Surrogate-model predictions for known or invented materials (not calculations):

Crystal  Space group  System  Functional  Energy of formation [eV]
C16H8S4Se4  P-1  neutral vacancy on the selenium sublattice, Se-rich chemical potentials  ML-r2SCAN+rVV10  1.12
SrNi2As2  I4/mmm  neutral Ni vacancy, Ni-rich  ML-r2SCAN meta-GGA  0.50